A fitted model's guesses for materials that may not exist

Formula  Space group  Case  Functional  Remark  Result
Al1 S4 Sn1  Cm  -  ML-r2SCAN+U and HSE06  -  ε_inf 5.90
Rh(100) contact to CdTe(110)  -  -  ML-r2SCAN+rVV10 with HSE06 band edges  this method failed a lab check  φBn 0.02 eV
La2Mg3B4Te9S3  P21/c  at 300 K  ML-r2SCAN+rVV10  -  κ_lat without phonon-isotope scattering 0.89 W m⁻¹ K⁻¹
F6 O4 Sn1 Zr3(21̄1̄3) surface  R3  -  ML-r²SCAN  -  surface energy per unit area 0.69 J m⁻²